ML estimates for real and hypothetical materials (not simulated directly):

## a-H32N7Ti61 (density 1.872 g/cm³)
ML-r2SCAN+rVV10 results
remark: a learned potential made the glass
formation energy: -0.46 eV/atom

## amorphous As30Sb70
ML-r2SCAN+rVV10 results
remark: a learned potential made the glass
formation energy: 0.11 eV/atom